These calculated values have been blurred a little, so none is exact

| formula | space group | case | method | result |
|---|---|---|---|---|
| wurtzite AlN | P63mc | Li on Al's site next to O on N's site | approximate DFT-HSE06 | complex binding energy (> 0 is attractive) for (Li(Al)–O(N))^× formed from Li(Al)′ + O(N)^• 1.14 eV |
| Si | - | complex of a substitutional Pt impurity and an interstitial Na atom | approximate DFT-HSE06 | complex binding energy (> 0 is attractive) for (Pt(Si)–Na(i))^× formed from Pt(Si)′ + Na(i)^• 0.65 eV |
| hexagonal BN | - | complex of a C substitutional on N and an O substitutional on N | approximate DFT-HSE06 | complex binding energy (> 0 is attractive) for (C(N)–O(N))^• formed from C(N)^× + O(N)^• -0.28 eV |
| 4H-SiC | - | complex of a Ge substitutional on Si and the C self-interstitial | approximate DFT-HSE06 | complex binding energy (> 0 is attractive) for neutral pair from neutral constituents -0.14 eV |